Properties predicted by machine learning for possibly hypothetical materials (not simulated directly)

| Crystal | Theory | Remark | Result |
|---|---|---|---|
| amorphous Si62Sr38 oxide | ML-DFT (r2SCAN) | a learned potential made the glass | predicted band gap including tail states 4.30 eV |
| amorphous Ge30Ga9As5S56 | ML-hybrid DFT (HSE06) | a learned potential made the glass | predicted electronic gap not counting tail states 2.49 eV |
| amorphous Ga–Si–S (17 at.% Ga, 34 at.% Si and 49 at.% S) | ML-hybrid DFT (HSE06) | a learned potential made the glass | predicted electronic gap not counting tail states 2.50 eV |
| amorphous Au74Ta26 oxynitride with 40% N | ML-hybrid DFT (HSE06) | a learned potential made the glass | predicted band gap including tail states 2.55 eV |